# Predictions of a model fitted to DFT for materials that may not exist

With ML-r²SCAN, we obtain for the ScNiSi/β-Ga₂O₃ (001) metal-semiconductor junction an interface energy per unit area of -1.40 J/m2.
With ML-r²SCAN, we obtain for the Sc/AlSb (110) metal-semiconductor junction an interface energy per unit area of -1.15 J/m2.
With ML-r²SCAN, we obtain for Rh on CdSe(10-10) an interface energy per unit area of 1.15 J/m2.
Calculations on the Pt₃Si/ZnSe (001) metal-semiconductor junction with ML-r²SCAN yield an interface energy per unit area of 1.04 J/m2.
Calculations on the Pt₃Sn/InAs (100) metal-semiconductor junction with ML-r²SCAN yield an interface energy per unit area of 0.39 J/m2.
With ML-r²SCAN, we obtain for the Ag/GaN (0001̄) metal-semiconductor junction an interface energy per unit area of 1.67 J/m2.
With ML-r²SCAN, we obtain for the Zr₂Ni/c-BN (001) metal-semiconductor junction an interface energy per unit area of 2.64 J/m2.
With ML-r²SCAN, we obtain for the Ru₂B₃/Ga₂AsP (110) metal-semiconductor junction an interface energy per unit area of 1.21 J/m2.
Calculations on the RhBi₂/AlGaN₂ (0001) metal-semiconductor junction with ML-r²SCAN yield an interface energy per unit area of 1.70 J/m2.
Calculations on AuAl2 on GaAs(001) with ML-r²SCAN yield an interface energy per unit area of 0.94 J/m2.
With ML-r²SCAN, we obtain for the Ti₂Pd/SiGe (110) metal-semiconductor junction an interface energy per unit area of 0.14 J/m2.
With ML-r²SCAN, we obtain for the RuB₂/AlGaSb₂ (110) metal-semiconductor junction an interface energy per unit area of 1.02 J/m2.
With ML-r²SCAN, we obtain for the Ta₂Se/BAs (110) metal-semiconductor junction an interface energy per unit area of 0.65 J/m2.
Calculations on the LaTe/GaSb (110) metal-semiconductor junction with ML-r²SCAN yield an interface energy per unit area of 0.11 J/m2.
With ML-r²SCAN, we obtain for the Zr₃Ir/Cd₂SeTe (110) metal-semiconductor junction an interface energy per unit area of -0.23 J/m2.
Calculations on the Sc₅Sn₃/Si (111) metal-semiconductor junction with ML-r²SCAN yield an interface energy per unit area of 0.26 J/m2.
With ML-r²SCAN, we obtain for the PtSn₂/6H-SiC (0001̄) metal-semiconductor junction an interface energy per unit area of 1.45 J/m2.
With ML-r²SCAN, we obtain for the Hf₂Ga₃/InP (100) metal-semiconductor junction an interface energy per unit area of 0.35 J/m2.
With ML-r²SCAN, we obtain for the Yb₃Si₅/AlN (101̄0) metal-semiconductor junction an interface energy per unit area of 1.86 J/m2.
Calculations on the CuAl₂/ZnTe (001) metal-semiconductor junction with ML-r²SCAN yield an interface energy per unit area of 0.86 J/m2.
With ML-r²SCAN, we obtain for the YAs/3C-SiC (100) metal-semiconductor junction an interface energy per unit area of 2.39 J/m2.
With ML-r²SCAN, we obtain for the Mo₃S₄/Si (111) metal-semiconductor junction an interface energy per unit area of 0.66 J/m2.
Calculations on Er3Si5 on ZnTe(001) with ML-r²SCAN yield an interface energy per unit area of 0.05 J/m2.
With ML-r²SCAN, we obtain for the CoGa/InP (110) metal-semiconductor junction an interface energy per unit area of 0.87 J/m2.